Surrogate-model predictions for possibly hypothetical materials.

Within ML-r²SCAN, Hf3ScZnGaC2 [I-4m2] is found to have a min. plasma freq. of 1.80 eV.

Within ML-r²SCAN, ZrVCu5W8 [I4/mmm] is found to have a min. plasma freq. of 2.49 eV.

Within ML-r²SCAN, Fe2MnMg [Immm] is found to have a min. plasma freq. of 3.41 eV.

Within ML-r²SCAN, La2ScPtZn4 [Amm2] is found to have a min. plasma freq. of 2.69 eV.

La8Ag3Pd8N [Cm] was studied in ML-r²SCAN, where its min. plasma freq. equals 1.69 eV.

Within ML-r²SCAN, Nb5Mo [P-3m1] is found to have a min. plasma freq. of 6.84 eV.

Within ML-r²SCAN, La3YCr15Sn15 [Cmce] is found to have a min. plasma freq. of 1.03 eV.

ScTiMoZn [P4mm] was studied in ML-r²SCAN, where its min. plasma freq. equals 3.37 eV.

Within ML-r²SCAN, Ho5Tl3Ni4Pd [Cmmm] is found to have a min. plasma freq. of 2.46 eV.

Within ML-r²SCAN, Sc3Ir2Cu [P-3m1] is found to have a min. plasma freq. of 3.83 eV.

LaYRu [P4/nmm] was studied in ML-r²SCAN, where its min. plasma freq. equals 2.79 eV.

La2Cu2Ga [Cmmm] was studied in ML-r²SCAN, where its min. plasma freq. equals 3.31 eV.

Y2Ru3 [Immm] was studied in ML-r²SCAN, where its min. plasma freq. equals 2.12 eV.

Zn2InO2 [P-3m1] was studied in ML-r²SCAN+rVV10, where its min. plasma freq. equals 1.51 eV.

Pt9CuBi2 [P4/mmm] was studied in ML-r²SCAN, where its min. plasma freq. equals 2.09 eV.

Within ML-r²SCAN, Ni2Sn5P2Pd2Pt2 [P2/m] is found to have a min. plasma freq. of 3.26 eV.

Zr2BiN [P4/nmm] was studied in ML-r²SCAN+rVV10, where its min. plasma freq. equals 1.90 eV.

Within ML-r²SCAN, Bi2Ga2Sn [I4/mmm] is found to have a min. plasma freq. of 5.73 eV.

Ga3Fe18Ge2S [P2/m] was studied in ML-r²SCAN, where its min. plasma freq. equals 3.40 eV.

Sr6Cu2N [P2_1/c] was studied in ML-r²SCAN, where its min. plasma freq. equals 1.70 eV.

Within ML-r²SCAN, Y2V4RhSi3 [P-4m2] is found to have a min. plasma freq. of 1.40 eV.

Within ML-r²SCAN, Zr3VAs2P2 [P3m1] is found to have a min. plasma freq. of 1.76 eV.

Within ML-r²SCAN, Nb2Bi3Ir10Rh12Au9 [P4mm] is found to have a min. plasma freq. of 2.04 eV.

CaNiIrGa2 [I-4m2] was studied in ML-r²SCAN, where its min. plasma freq. equals 4.08 eV.